Machine-learning estimates for real and hypothetical materials

SrTiO3/AgTaO3 on Ba0.5Sr0.5HfO3(001) by an ML model of a dielectric-dependent hybrid with spin–orbit coupling (remark: this method failed a lab check) → valence band offset (SrTiO3 relative to AgTaO3) -0.06 eV
BiSc0.25Ga0.75O3/SrTiO3 heterostructure, coherently strained to (001)-oriented BiAl0.25Sc0.75O3 by an ML model of a dielectric-dependent hybrid with spin–orbit coupling (remark: this method failed a lab check) → valence band offset (BiGa0.75Sc0.25O3 relative to SrTiO3) 0.65 eV
SrSn0.5Ti0.5O3/NaSbO3 on NaNbO3(001) by an ML model of a dielectric-dependent hybrid with spin–orbit coupling (remark: this method failed a lab check) → valence band offset (SrSn0.5Ti0.5O3 relative to NaSbO3) 0.59 eV
β-Al0.5Ga1.5O3/β-Al0.5In0.5GaO3 on β-Al0.25Ga1.75O3(010) by an ML model of a dielectric-dependent hybrid with spin–orbit coupling (remark: this method failed a lab check) → valence band offset (β-Al0.5Ga1.5O3 relative to β-Al0.5In0.5GaO3) -0.17 eV
β-Al0.75In0.5Ga0.75O3/β-Al1.25In0.5Ga0.25O3 on β-Al0.5Ga1.5O3(010) by an ML model of a dielectric-dependent hybrid with spin–orbit coupling (remark: this method failed a lab check) → valence band offset (β-Al0.75In0.5Ga0.75O3 relative to β-Al1.25In0.5Ga0.25O3) 0.20 eV
La0.5Bi0.5ScO3/BaSn0.5Ge0.5O3 on PbZr0.25Hf0.75O3(001) by an ML model of a dielectric-dependent hybrid with spin–orbit coupling (remark: this method failed a lab check) → valence band offset (La0.5Bi0.5ScO3 relative to BaSn0.5Ge0.5O3) 0.91 eV
KTa0.25Sb0.75O3/SrHf0.5Ge0.5O3 on NaTa0.5Sb0.5O3(001) by an ML model of a dielectric-dependent hybrid with spin–orbit coupling (remark: this method failed a lab check) → valence band offset (KTa0.25Sb0.75O3 relative to SrHf0.5Ge0.5O3) -0.46 eV
PbTiO3/LaGaO3 heterostructure, coherently strained to (001)-oriented KTa0.5Nb0.5O3 by an ML model of a dielectric-dependent hybrid with spin–orbit coupling (remark: this method failed a lab check) → valence band offset (PbTiO3 relative to LaGaO3) 1.15 eV